ML-DFT-r2SCAN gives the (10-10) surface plane of Be3O4Ra (space group P-62c) a γ_surf of 0.98 J/m^2. ML-DFT-r2SCAN predicts that the (001) surface plane of CaF2 (space group Pbca) has a γ_surf of 0.69 J/m^2. ML-DFT-r2SCAN gives the (110) surface plane of FeHf2P (space group P2_1/m) a γ_surf of 1.91 J/m^2. ML-DFT-r2SCAN predicts that the (201) surface plane of As2HgRa6 (space group C2/m) has a γ_surf of 0.27 J/m^2. ML-DFT-r2SCAN predicts that the (11-20) surface plane of AgAsO4Sr (space group P3m1) has a γ_surf of 0.58 J/m^2. ML-DFT-r2SCAN predicts that the (11-2) surface plane of Ba2Ca2N6Sn2Sr (space group C2/c) has a γ_surf of 0.81 J/m^2. ML-r²SCAN+rVV10 predicts that the (010) surface plane of AlLa3S6 (space group Cmc2_1) has a γ_surf of 0.83 J/m^2. ML-DFT-r2SCAN gives the (01-12) surface plane of Ge3Si16Sn9Zr (space group R3) a γ_surf of 1.02 J/m^2. ML-DFT-r2SCAN predicts that the (10-13) surface plane of GeNi3Ru2 (space group P-3m1) has a γ_surf of 1.92 J/m^2. ML-r²SCAN+rVV10 predicts that the (001) surface of CaDyScSe4 (space group P2/m) has a γ_surf of 0.67 J/m^2. ML-DFT-r2SCAN gives the (100) surface plane of AlCo (space group P4/mmm) a γ_surf of 2.87 J/m^2. ML-DFT-r2SCAN gives the (01-13) surface plane of Ni4Pd15Te2TiW2 (space group P3m1) a γ_surf of 1.29 J/m^2. ML-DFT-r2SCAN gives the (001) surface plane of Dy2Ga9Mo5 (space group I4/mmm) a γ_surf of 1.68 J/m^2. ML-DFT-r2SCAN gives the (021) surface plane of Ba3Br12Cr4Sr9 (space group C2) a γ_surf of 0.33 J/m^2. ML-DFT-r2SCAN predicts that the (3-1-21) surface plane of Ni3P12W (space group R-3) has a γ_surf of 0.96 J/m^2. ML-DFT-r2SCAN predicts that the (110) surface plane of B3In2 (space group P2_1/c) has a γ_surf of 0.66 J/m^2.